Surrogate-model predictions

4H-SiC in P63mc, P_C substitution next to a vacant carbon site
functional: estimated HSE06
defect-pair binding energy for P_C(+1) + v_C(+2) → P_C–v_C(+3): -0.5 eV